Surrogate-model predictions

cubic InP (111)A on orthorhombic Ag2BaSnSe4 (010)
functional: ML-r²SCAN+rVV10
ideal work of separation: 1.02 J/m2

rhombohedral Zr3O (0001) on cubic Mo3Si (110)
functional: ML-r²SCAN+rVV10
ideal work of separation: 4.41 J/m2

Cmcm Fe3Al2Si4(010) on P6/mmm ScB2(10-11)
functional: ML-r²SCAN+rVV10
ideal work of separation: 2.76 J/m2

tetragonal BaTiO3 (110) on orthorhombic Sr2Sn (100)
functional: ML-r²SCAN+rVV10
ideal work of separation: 1.05 J/m2

tetragonal LaCuOS (001) on orthorhombic Na2S5 (001)
functional: ML-r²SCAN+rVV10
ideal work of separation: 0.96 J/m2

marcasite-type NiSb2 (101) on fcc Cu (110)
functional: ML-r²SCAN+rVV10
ideal work of separation: 1.98 J/m2

P-3m1 Ti2O(0001) on Fm-3m Al(110)
functional: ML-r²SCAN+rVV10
ideal work of separation: 3.67 J/m2

I4/mcm Ta2Ni(101) on I41/a ZrGeO4(001)
functional: ML-r²SCAN+rVV10
remark: this method failed a lab check: work of separation
ideal work of separation: 2.33 J/m2

zinc-blende AlSb (111)B on rhombohedral NaNO3 (0001)
functional: ML-r²SCAN+rVV10
ideal work of separation: 0.4 J/m2

hexagonal Nb5N6 (0001) on hexagonal Co (0001)
functional: ML-r²SCAN+rVV10
ideal work of separation: 2.7 J/m2

L10 MnPt (110) on tetragonal MoSi2 (001)
functional: ML-r²SCAN+rVV10
ideal work of separation: 3.41 J/m2

cubic PrB6 (111) on hexagonal Na3As (10-10)
functional: ML-r²SCAN+rVV10
remark: this method failed a lab check: work of separation
ideal work of separation: 0.55 J/m2

α-Pt2Si (100) on orthorhombic BaZnF4 (010)
functional: ML-r²SCAN+rVV10
remark: this method failed a lab check: work of separation
ideal work of separation: 0.47 J/m2

chalcopyrite CuInTe2 (110) on cubic GaN (110)
functional: ML-r²SCAN+rVV10
ideal work of separation: 1.06 J/m2

hexagonal Nb2GaC (0001) on cubic Ir (100)
functional: ML-r²SCAN+rVV10
ideal work of separation: 6.97 J/m2

Cmcm V2B3(010) on P63/mmc BN(0001)
functional: ML-r²SCAN+rVV10
remark: this method failed a lab check: work of separation
ideal work of separation: 1.3 J/m2

Sb(0001) on TaC(001) (rock salt structure)
functional: ML-r²SCAN+rVV10
remark: this method has passed no lab check, and failed one on pairs that react
ideal work of separation: 0.75 J/m2

α-Ga (001) on cubic Ge (100)
functional: ML-r²SCAN+rVV10
remark: this method failed a lab check: work of separation
ideal work of separation: 1.33 J/m2

cubic TiC (100) on cubic PbS (100)
functional: ML-r²SCAN+rVV10
remark: this method failed a lab check: work of separation
ideal work of separation: 0.82 J/m2

tetragonal Ca4Sb2O (001) on tetragonal NiF2 (100)
functional: ML-r²SCAN+rVV10
ideal work of separation: 0.97 J/m2

tetragonal TaP (103) on α-Ga (100)
functional: ML-r²SCAN+rVV10
ideal work of separation: 1.48 J/m2

cubic LaSn3 (111) on tetragonal FeNi (101)
functional: ML-r²SCAN+rVV10
ideal work of separation: 2.76 J/m2

tetragonal TaO2 (100) on hexagonal Hf3Al3C5 (0001)
functional: ML-r²SCAN+rVV10
ideal work of separation: 2.6 J/m2

Fm-3m Co2MnGa(110) on P4/nmm CaHCl(001)
functional: ML-r²SCAN+rVV10
remark: this method failed a lab check: work of separation
ideal work of separation: 0.41 J/m2